Output of a DFT surrogate for real and hypothetical materials (not simulated directly):

- SrPt₂Zn₄ (space group I4/mmm, #139): ML-r2SCAN CIE L* 78.8
- FeCoCu (space group Imm2, #44): ML-r2SCAN CIE L* 80.6
- Y₂Pt₃Al (space group R3̄m, #166): ML-r2SCAN CIE L* 78.5
- Sr₇Al₄In₃Pt₂ (space group P2₁/m, #11): ML-r2SCAN CIE L* 77.6
- Mg6Al9Ge2P (space group Pca21): ML-r2SCAN CIE L* 87.9
- La₃AgSn₉CN₆ (space group C2/m, #12): ML-r2SCAN+rVV10 CIE L* 73.3
- CaHf₅Ag₂ (space group Immm, #71): ML-r2SCAN CIE L* 79.5
- YMg₂Pt₂ (space group Cmc2₁, #36): ML-r2SCAN CIE L* 81.0
- Y2PtCu4Ga3 (space group P-4m2): ML-r2SCAN CIE L* 82.4
- Ga₉Ge₉Mo₄Ir₈ (space group P3m1, #156): ML-r2SCAN CIE L* 74.1
- Y2Cu3Zn2 (space group C2/m): ML-r2SCAN CIE L* 82.1
- TiMo (space group Pmmn): ML-r2SCAN CIE L* 81.1
- NbMoSi (space group P6̄2m, #189): ML-r2SCAN CIE L* 80.6
- La₂Ag₃GaAl₄ (space group P4̄m2, #115): ML-r2SCAN CIE L* 78.4
- SrCa4La4Ge16 (space group P6/mmm): ML-r2SCAN CIE L* 76.2
- CaNb₂InGaAu₄ (space group Cmcm, #63): ML-r2SCAN CIE L* 78.4